Surrogate-model predictions

We ran ML-r²SCAN+rVV10 on Fm-3m PrH2(111) on P63/mmc Pt2B(0001) and found that its work of separation is 2.89 J/m².
We ran ML-r²SCAN+rVV10 on I4₁/amd Sn (110)/P6₃/mcm Y₅Si₃ (101̄0) and found that its work of separation is 2.33 J/m².
When Mo-terminated Mo₃Si (110) (A15 type) with a La (111) overlayer is calculated with ML-r²SCAN+rVV10 (remark: this method has passed no lab check, and failed one on pairs that react), the work of separation is 3.2 J/m².
We ran ML-r²SCAN+rVV10 on Si₃N₄ (101̄0) (α-silicon nitride structure) with a Cu (111) overlayer (remark: this method failed its lab check) and found that its work of separation is 2.09 J/m².
We ran ML-r²SCAN+rVV10 on Pnma BiF3(010) on P63mc GaN(10-10) and found that its work of separation is 1.14 J/m².
We ran ML-r²SCAN+rVV10 on Fm3̄m PbS (100)/Fd3̄m ZnRh₂O₄ (100) and found that its work of separation is 1.42 J/m².
When I4/mcm Pt₃Ge (101)/P6/mmm LaCu₂ (0001) is calculated with ML-r²SCAN+rVV10, the work of separation is 3.34 J/m².
When Fddd Ag₂SO₄ (001)/Pnna BiTaO₄ (010) is calculated with ML-r²SCAN+rVV10, the work of separation is 0.38 J/m².
We ran ML-r²SCAN+rVV10 on Fm3̄m Ca (110)/Pm3̄m CoGa (110) and found that its work of separation is 2.01 J/m².
We ran ML-r²SCAN+rVV10 on P6₃/mmc Ru (101̄0)/Pm3̄m ScPd₃ (110) and found that its work of separation is 3.89 J/m².
We ran ML-r²SCAN+rVV10 on R3̄m Bi₂Te₃ (0001)/P2₁/c BaO₂H₂ (001) and found that its work of separation is 0.28 J/m².
When Fm3̄m PmPo (100)/P6₃/m LaBr₃ (112̄0) is calculated with ML-r²SCAN+rVV10 (remark: this method failed a lab check: work of separation), the work of separation is 0.59 J/m².
When P6₃/mmc Lu (0001)/Cmcm Fe₃Al₂Si₄ (001) is calculated with ML-r²SCAN+rVV10, the work of separation is 3.87 J/m².
When Fm3̄m Yb (100)/P6₃/mmc BN (0001) is calculated with ML-r²SCAN+rVV10 (remark: this method failed a lab check: work of separation), the work of separation is 0.62 J/m².
When P-3m1 ZrTe2(0001) on Fm-3m PtIn2(111) is calculated with ML-r²SCAN+rVV10, the work of separation is 0.61 J/m².
When Fm3̄m NaH (100)/P6₃/mmc Mg₃BN₃ (101̄0) is calculated with ML-r²SCAN+rVV10, the work of separation is 0.87 J/m².
We ran ML-r²SCAN+rVV10 on Pm-3m CoAl(110) on P6/mmm ZrB2(10-11) and found that its work of separation is 3.82 J/m².
We ran ML-r²SCAN+rVV10 on Fm-3m VH2(111) on Fm-3m TbTe(100) and found that its work of separation is 1.13 J/m².
When Pm-3m TiTc(100) on I4/mmm TiAl3(001) is calculated with ML-r²SCAN+rVV10, the work of separation is 4.6 J/m².
We ran ML-r²SCAN+rVV10 on P6/mmm TaB₂ (101̄2)/Cmcm YGe₃ (010) and found that its work of separation is 3.28 J/m².
When P6₃/mmc Ta₂GaC (0001)/Fm3̄m SrF₂ (111) is calculated with ML-r²SCAN+rVV10 (remark: this method failed a lab check: work of separation), the work of separation is 0.61 J/m².
When P6₃/mmc Be (101̄0)/C2/m CuAl (101̄) is calculated with ML-r²SCAN+rVV10, the work of separation is 2.56 J/m².
When P4/nmm ZrS (001)/Pm3̄m TbZn (100) is calculated with ML-r²SCAN+rVV10, the work of separation is 2.28 J/m².
We ran ML-r²SCAN+rVV10 on Fd3̄m LaRh₂ (110)/P6₃/mmc Ti₂InN (0001) and found that its work of separation is 4.3 J/m².
When I4/mmm Ba₂ZrS₄ (001)/Pm3̄m ScF₃ (100) is calculated with ML-r²SCAN+rVV10, the work of separation is 0.65 J/m².
When Fm3̄m Co₂MnGe (100)/Pnma LaAsTe (001) is calculated with ML-r²SCAN+rVV10 (remark: this method failed a lab check: work of separation), the work of separation is 2.32 J/m².
We ran ML-r²SCAN+rVV10 on Fm3̄m ScS (100)/R3̄m KDyS₂ (101̄4) (remark: this method failed a lab check: work of separation) and found that its work of separation is 0.62 J/m².
When Pm3̄m YPd₃ (111)/Cmcm Zr₃AlN (001) is calculated with ML-r²SCAN+rVV10, the work of separation is 3.15 J/m².
We ran ML-r²SCAN+rVV10 on P2₁/c Pt₅Se₄ (001)/Cmcm LaRh (010) and found that its work of separation is 2.04 J/m².
When C2/m Ga₂O₃ (100)/Pnnm FeP₂ (010) is calculated with ML-r²SCAN+rVV10, the work of separation is 0.75 J/m².
We ran ML-r²SCAN+rVV10 on Fm-3m Mg2Ge(111) on Fm-3m NaF(100) and found that its work of separation is 0.52 J/m².
We ran ML-r²SCAN+rVV10 on ScPO₄ (100) (zircon type) with a CoAl (110) overlayer (remark: this method failed a lab check: a work of adhesion's change between two substrates) and found that its work of separation is 0.62 J/m².